A fitted model's guesses for materials that may not exist (not calculations).

## film of AlAsO₄ (101̄2) on MoO₃ (100)
ML-r2SCAN+rVV10 with HSE06 band edges results
valence-band offset (AlAsO₄ minus MoO₃): 0.3 eV

## film of LiB₃O₅ (100) on NiTiO₃ (0001)
ML-r2SCAN+rVV10 with HSE06 band edges results
valence-band offset (LiB₃O₅ minus NiTiO₃): -2.1 eV

## film of LiZnP (110) on tetragonal BaTiO₃ (100)
ML-r2SCAN+rVV10 with HSE06 band edges results
valence-band offset (LiZnP minus BaTiO₃): 3.0 eV

## film of BaCu₂O₂ (001) on Si (100)
ML-r2SCAN+rVV10 with HSE06 band edges results
valence-band offset (BaCu₂O₂ minus Si): -1.2 eV

## film of CaF₂ (110) on LiC (011)
ML-r2SCAN+rVV10 with HSE06 band edges results
valence-band offset (CaF₂ minus LiC): -3.2 eV

## film of CdSnAs₂ (101) on SnO₂ (100)
ML-r2SCAN+rVV10 with HSE06 band edges results
valence-band offset (CdSnAs₂ minus SnO₂): 3.1 eV

## film of BaMgF₄ (010) on CuBS₂ (110)
ML-r2SCAN+rVV10 with HSE06 band edges results
valence-band offset (BaMgF₄ minus CuBS₂): -4.2 eV

## Fm-3m SrF2(110) on F-43m GaP(110)
ML-r2SCAN+rVV10 with HSE06 band edges results
valence-band offset (SrF₂ minus GaP): -5.4 eV

## film of BaSe (100) on 4H SiC (112̄0)
ML-r2SCAN+rVV10 with HSE06 band edges results
valence-band offset (BaSe minus SiC): -0.3 eV

## film of ZnSnP₂ (110) on BaO₂H₂ (001)
ML-r2SCAN+rVV10 with HSE06 band edges results
valence-band offset (ZnSnP₂ minus BaO₂H₂): 2.6 eV

## film of YInO₃ (101̄0) on BaO (100)
ML-r2SCAN+rVV10 with HSE06 band edges results
valence-band offset (YInO₃ minus BaO): -1.1 eV

## film of ZnSnP₂ (110) on CaMg₂As₂ (0001)
ML-r2SCAN+rVV10 with HSE06 band edges results
valence-band offset (ZnSnP₂ minus CaMg₂As₂): -0.1 eV

## film of GaSb (110) on KI (110)
ML-r2SCAN+rVV10 with HSE06 band edges results
valence-band offset (GaSb minus KI): 2.6 eV

## film of As₂Te₃ (100) on Ta₂O₅ (100)
ML-r2SCAN+rVV10 with HSE06 band edges results
valence-band offset (As₂Te₃ minus Ta₂O₅): 3.7 eV

## film of Li₃TaO₄ (201̄) on Li₂O (111)
ML-r2SCAN+rVV10 with HSE06 band edges results
valence-band offset (Li₃TaO₄ minus Li₂O): -1.4 eV

## film of RbTbS₂ (101̄4) on Ba₂ZrO₄ (001)
ML-r2SCAN+rVV10 with HSE06 band edges results
remark: 4f levels left out
valence-band offset (RbTbS₂ minus Ba₂ZrO₄): 1.3 eV

## P63/m LaBr3(10-10) on I-42d CuInS2(101)
ML-r2SCAN+rVV10 with HSE06 band edges results
valence-band offset (LaBr₃ minus CuInS₂): -1.9 eV

## film of MgI₂ (0001) on t-HfO₂ (100)
ML-r2SCAN+rVV10 with HSE06 band edges results
valence-band offset (MgI₂ minus HfO₂): 0.1 eV

## Cmcm Sr2Ta2O7(010) on F-43m CdTe(110), fit 2
ML-r2SCAN+rVV10 with HSE06 band edges results
valence-band offset (Sr₂Ta₂O₇ minus CdTe): -2.4 eV

## film of MgBe₂N₂ (101̄1) on BaCO₃ (101)
ML-r2SCAN+rVV10 with HSE06 band edges results
valence-band offset (MgBe₂N₂ minus BaCO₃): 3.0 eV

## P-3m1 CaMg2N2(0001) on R-3m Bi2GeTe4(0001)
ML-r2SCAN+rVV10 with HSE06 band edges results
valence-band offset (CaMg₂N₂ minus Bi₂GeTe₄): 0.5 eV

## Pmc21 ScAlN2(010) [wurtzite (10-10)] on F-43m SiC(100), fit 2
ML-r2SCAN+rVV10 with HSE06 band edges results
valence-band offset (ScAlN₂ minus SiC): -1.0 eV

## film of ZnSnAs₂ (110) on AcOCl (001)
ML-r2SCAN+rVV10 with HSE06 band edges results
valence-band offset (ZnSnAs₂ minus AcOCl): 2.7 eV

## film of InSe (0001) [P6̄m2] on CdZnTe₂ (001) [zincblende (100)]
ML-r2SCAN+rVV10 with HSE06 band edges results
valence-band offset (InSe minus CdZnTe₂): -1.0 eV

## R-3m BaSiF6(11-20) on Fm-3m CdO(100)
ML-r2SCAN+rVV10 with HSE06 band edges results
valence-band offset (BaSiF₆ minus CdO): -4.2 eV

## I41/a CaMoO4(001) on F-43m CdS(100)
ML-r2SCAN+rVV10 with HSE06 band edges results
valence-band offset (CaMoO₄ minus CdS): -2.6 eV

## R-3m YOF(0001) on P-3m1 CaCd2As2(0001)
ML-r2SCAN+rVV10 with HSE06 band edges results
valence-band offset (YOF minus CaCd₂As₂): -4.0 eV

## film of BaSnF₆ (101̄0) on NaErS₂ (101̄4)
ML-r2SCAN+rVV10 with HSE06 band edges results
remark: 4f levels left out
valence-band offset (BaSnF₆ minus NaErS₂): -5.5 eV

## film of Na₂Te (110) on NaBr (100)
ML-r2SCAN+rVV10 with HSE06 band edges results
valence-band offset (Na₂Te minus NaBr): 2.1 eV

## film of Ar (110) on Rb₂PtCl₆ (111)
ML-r2SCAN+rVV10 with HSE06 band edges results
valence-band offset (Ar minus Rb₂PtCl₆): -3.6 eV

## film of rhombohedral Al₂O₃ (0001) on InN (101̄0)
ML-r2SCAN+rVV10 with HSE06 band edges results
valence-band offset (Al₂O₃ minus InN): -2.2 eV

## film of BaTe₃ (001) on Cu₂CdSnTe₄ (001)
ML-r2SCAN+rVV10 with HSE06 band edges results
valence-band offset (BaTe₃ minus Cu₂CdSnTe₄): -1.2 eV